compound & symmetry & functional & predicted band gap [eV] \\
\hline
Hf$_6$IrGa$_2$ & Cmcm & ML-r²SCAN & 0.0 \\